Estimates, from a fitted model

Columns: ML-estimated band gap E_g [electron-volts]; ML-estimated Young's modulus [GPa]; ML-estimated modulus of compression [GPa]
Rb3Pr3As4S6O30 | 5.26 59 43
KAg2PO4 | 3.16 47 69
K2Al2In2Te5O18 | 4.10 72 47
Si0.9Ge0.1O2 | 7.74 90 45
In1.1Ga0.9HgSe4 | 1.70 47 36
Ba3As2S8 (space group P213) | 2.42 42 33
Cr1.94Sn0.06O3 | 3.11 290 230
TlCrGe2O6 | 2.64 120 90
Ni0.75Hg0.25Cl2 | 3.03 31 23
RhV(TeO4)2 | 1.74 100 63
LiZnSbS4 (space group I-4, tetragonal) | 2.47 39 30
Ge0.99Sn0.01S | 1.58 51 37
Sr3Bi0.12Fe1.88O5Cl2 | 2.19 100 80
Rb2NaBiBr6 | 2.52 21 16
Li2AgBiBr6 | 2.38 21 23
SmEr(SbO4)2 | 4.01 170 150